Estimates for ideal, clean interfaces

Pm-3m ScAl3(111) on Pm-3m NbIr3(111) / surrogate r2SCAN+rVV10 / work of separation (WoS): 5 J/m2